Estimates, from a fitted model

For each compound: ML-estimated formation energy [eV per atom]; ML-estimated rigidity modulus [gigapascals]; ML-estimated highest phonon frequency [cm⁻¹]; ML-estimated total thermal conductivity [W/(m K)]
BaHfF6 (barium hafnium fluoride) is -4.14 25.3 580 2.1
Ni-Pd compound Ni2Pd is -0.03 68 270 110
tetragonal Ti-Pd compound Ti3Pd4 (#139) is -0.58 40.8 270 9
NGe3 is 0.04 46.9 550 19
Ca-Pd compound Ca2Pd is -0.54 15.5 190 44
YbAlBr6 (ytterbium aluminum bromide) is -1.72 6.8 340 0.9
ZnH2I2O is -0.91 7.4 2100 1.1
CuSi2 is 0.00 54 430 30
Na2As2S6 is -0.54 9.5 440 1.5
Co-Pb compound Co3Pb is 0.16 43.4 220 17
Pb0.996O0.7728S0.1932I0.038 is -1.04 15.8 500 1.2
Y-Zn compound Y2Zn is -0.30 26.7 150 10
tetragonal CuS5 (copper sulfide) (#123) is -0.05 9.4 530 2.7
Pt3B (platinum boride) is -0.19 62 540 32
Rb2Hg3TeCl12 is -1.11 6.3 320 0.34
Zn0.65Fe0.35O (zinc iron oxide) is -1.68 50.0 560 5.5